Machine-learning estimates, not calculations

With estimated r²SCAN, we obtain for I migration by the vacancy mechanism in Al2O3 [R-3c] (corundum, on O's site, paired with a vacancy of O, charge +1) a migration barrier of 4.73 eV.